These calculated values have been blurred a little, so none is exact

rutile GeO2 [P4_2/mnm, no. 136], Ga dopant on a Ge site paired with an Al dopant on a Ge site by approximate HSE06 -> E_bind for neutral pair from neutral constituents (positive means attraction) -0.11 eV